Values estimated by a neural network for real and hypothetical materials (not calculations).

amorphous silicon-arsenic-antimony-selenium (21 at.% Si, 4 at.% As, 17 at.% Sb and 58 at.% Se)
functional: an ML model of a learned potential
density: 3.91 g/cm³

ZnSb$_{10}$Te$_7$ [#164]
functional: ML-HSE
predicted band gap: 0.00 eV

Ce$_2$Cd$_3$HgTe$_7$ [#38]
functional: ML-HSEsol
remark: without LO-TO splitting
top optical phonon: 177 cm-1

Ba3Ni2 [P43212], (101) surface
functional: ML-r2SCAN+rVV10
surface energy: 0.42 J/m2

amorphous germanium-antimony-tellurium (13 at.% Ge, 8 at.% Sb and 79 at.% Te)
functional: ML-r2SCAN+rVV10
remark: a learned potential made the glass
formation energy: 0.08 eV/atom

Tl5PbSi3 [P21/m], (20-3) surface
functional: ML-RPBE
adsorption energy of H by RPBE: 0.16 eV

Sr$_2$Zr$_7$O$_{16}$ [#148], at 300 K
functional: ML-r²SCAN
isotopically pure lattice thermal conductivity: 6.0 W/(m K)

LaAlO$_4$ [#15], aluminum–lanthanum anti-site defect pair, charge: 0
functional: ML-r²SCAN
energy to exchange two nearby atoms: 4.33 eV

YInS$_3$ [#11]
functional: ML-r²SCAN
mean electron mass: 0.83 m_e

amorphous Al53B47 oxynitride with 23% N
functional: ML-r2SCAN+rVV10
remark: a learned potential made the glass
Young's modulus: 123 GPa

Ti$_3$In$_4$Pb$_2$O$_3$ [#25]
functional: ML-r2SCAN, quasi-harmonic to first order
mean linear thermal expansion at 300 K by r2SCAN: 15.6 10⁻⁶/K

LaRhGa [#62], rhodium–gallium anti-site defect pair, charge: 0
functional: ML-r²SCAN
energy to exchange two nearby atoms: 1.06 eV

amorphous As29Sb12Se25Te34
functional: an ML model of a learned potential
density: 5.14 g/cm³

amorphous Ta-Si-B-O (cation ratio Ta:Si:B = 56:40:4)
functional: ML-r2SCAN+rVV10
remark: a learned potential made the glass
Young's modulus: 75 GPa

BeCd$_9$Te$_4$Se$_6$ [#115]
functional: ML-r2SCAN+rVV10
hole mass: 0.62 m_e

NaSb$_{0.5}$Ta$_{0.5}$O$_3$–BaSnO$_3$ heterointerface (substrate: AgNbO$_3$(001))
functional: an ML model of a dielectric-dependent hybrid + spin-orbit coupling
remark: this method failed a lab check
electron barrier from the first layer into the second: -1.52 eV

Ca$_2$Cu$_3$O$_4$Br$_2$ [#139]
functional: ML-PBEsol+U
static permittivity: 10.8

amorphous Hf87Mg13 oxynitride with 23% N
functional: ML-r²SCAN
remark: a learned potential made the glass
static dielectric constant: 21.1

Ce$_4$Zr$_4$MnV$_3$B$_{24}$(111) surface [#55]
functional: ML-r²SCAN
surface energy: 2.62 J/m2

amorphous Hf-doped CaO (5 cation % Hf)
functional: ML-r2SCAN+rVV10
remark: a learned potential made the glass
Young's modulus: 71 GPa

InTaF$_6$ [#1], tantalum self-interstitial ($\mathrm{Ta_{i}}$)
functional: ML-r2SCAN with HSE06 band edges
remark: further charges may be stable
transition level above valence band (+1/0): 3.12 eV

AgHg$_2$AlS$_4$ [#31]
functional: ML-r2SCANh
static permittivity: 13.2

Sc$_3$InS$_6$ [#5]
functional: ML-r²SCAN
electronic permittivity by r2SCAN: 7.38

amorphous calcium-zirconium-magnesium-boron (70 at.% Ca, 23 at.% Zr, 4 at.% Mg and 3 at.% B)
functional: ML-r²SCAN
remark: a learned potential made the glass
formation energy: 0.14 eV/atom

MnSi2CN2 [P63mc], carriers: holes
functional: ML-HSE06 with spin-orbit coupling where it matters, averaged at 300 K, over all directions
mean hole mass in HSE06: 1.78 mₑ

In$_{24}$Co$_4$Cu$_7$Pd [#85]
functional: ML-r²SCAN
predicted band gap: 0.00 eV

V$_6$GaBi [#200]
functional: ML-r²SCAN
shear modulus: 58 GPa

NH$_4$V$_3$O$_7$(-112) surface [#2]
functional: ML-r²SCAN
ionization energy: 4.84 eV

Zr$_3$HfN$_4$(01-18) surface [#166]
functional: ML-r²SCAN
adsorption energy of H2O by r2SCAN: -0.96 eV

In2Ge2O7 [Fd-3m], As on Ge's site, in the growth that favours it most
functional: ML-r2SCAN with HSE06 band edges
remark: further charges may be stable
formation energy with Fermi level in mid gap: -0.53 eV

Mg$_8$RhAg$_2$(001) surface [#71]
functional: an ML model of the study of adsorption in HSE06 (starting from r2SCAN's structures)
adsorption energy of H by HSE06: -0.28 eV

Al$_2$GeO$_5$ [#58]
functional: ML-HSE06 with spin-orbit coupling where it matters, over all directions
mean electron mass: 0.43 m_e